Approximate values from a learned model for real and hypothetical materials (not simulated directly).

With ML-HSE06 + spin-orbit coupling, we obtain for the CdS1−xTex (x = 0.9375)/MgS1−xTex (x = 0.625) heterojunction, strained to MgTe (001) (remark: this method failed a lab check) a conduction band lineup (second layer measured from the first layer) of 0.81 eV. With ML-HSE06 + spin-orbit coupling, we obtain for the MgO/Mg0.1875Cd0.125Zn0.6875O heterojunction, strained to ZnO (10−10) (remark: this method failed a lab check) a conduction band lineup (second layer measured from the first layer) of -1.24 eV. Calculations on the InxAl1−xAs (x = 0.125)/Si1−xGex (x = 0.03125) heterojunction, strained to Si0.5Ge0.5 (001) with ML-HSE06 + spin-orbit coupling (remark: this method failed a lab check) yield a conduction band lineup (second layer measured from the first layer) of -0.48 eV. Calculations on InAs/In0.875Al0.0625Ga0.0625P on GaAs(001) with ML-HSE06 + spin-orbit coupling (remark: this method failed a lab check) yield a conduction band lineup (second layer measured from the first layer) of 0.58 eV. Calculations on the In0.75Al0.25As0.1875P0.8125/InxGa1−xAs (x = 0.125) heterojunction, strained to GaAs (001) with ML-HSE06 + spin-orbit coupling (remark: this method failed a lab check) yield a conduction band lineup (second layer measured from the first layer) of -0.27 eV. Calculations on In0.6875Al0.3125As0.375Sb0.625/AlAs0.25Sb0.75 on In0.75Al0.25As(001) with ML-HSE06 + spin-orbit coupling (remark: this method failed a lab check) yield a conduction band lineup (second layer measured from the first layer) of 0.42 eV. With ML-HSE06 + spin-orbit coupling, we obtain for In0.9375Ga0.0625As0.8125Sb0.1875/InAs on InP(001) (remark: this method failed a lab check) a conduction band lineup (second layer measured from the first layer) of -0.05 eV. With ML-HSE06 + spin-orbit coupling, we obtain for the AlxGa1−xP (x = 0.8125)/GaP heterojunction, strained to GaAs (001) (remark: this method failed a lab check) a conduction band lineup (second layer measured from the first layer) of 0.24 eV. Calculations on Mg0.25Zn0.75O/In0.25Al0.75N on ZnO(0001) with ML-HSE06 + spin-orbit coupling (remark: this method failed a lab check) yield a conduction band lineup (second layer measured from the first layer) of 0.13 eV. With ML-HSE06 + spin-orbit coupling, we obtain for Si0.3125Ge0.6875/Si0.15625Ge0.84375 on Si(110) (remark: this method failed a lab check) a conduction band lineup (second layer measured from the first layer) of 0.01 eV. With ML-HSE06 + spin-orbit coupling, we obtain for the Si0.28125Ge0.6875Sn0.03125/Si1−xSnx (x = 0.0625) heterojunction, strained to Si0.8125Ge0.1875 (001) (remark: this method failed a lab check) a conduction band lineup (second layer measured from the first layer) of -0.27 eV. Calculations on In0.25Ga0.75As/In0.5Ga0.5P on GaAs(001) with ML-HSE06 + spin-orbit coupling (remark: this method failed a lab check) yield a conduction band lineup (second layer measured from the first layer) of 0.42 eV. With ML-HSE06 + spin-orbit coupling, we obtain for InAs/In0.75Al0.1875Ga0.0625As0.6875Sb0.3125 on ZnTe(001) (remark: this method failed a lab check) a conduction band lineup (second layer measured from the first layer) of 0.37 eV. With ML-HSE06 + spin-orbit coupling, we obtain for InP/In0.125Al0.5Ga0.375As0.25Sb0.75 on InP(001) (remark: this method failed a lab check) a conduction band lineup (second layer measured from the first layer) of 0.69 eV. Calculations on the Ge/GaAs1−xPx (x = 0.5625) heterojunction, strained to GaAs (001) with ML-HSE06 + spin-orbit coupling (remark: this method failed a lab check) yield a conduction band lineup (second layer measured from the first layer) of 0.21 eV. Calculations on the AlAs1−xSbx (x = 0.125)/Cd0.5625Mg0.4375S0.75Se0.25 heterojunction, strained to GaSb (110) with ML-HSE06 + spin-orbit coupling (remark: this method failed a lab check) yield a conduction band lineup (second layer measured from the first layer) of -0.40 eV.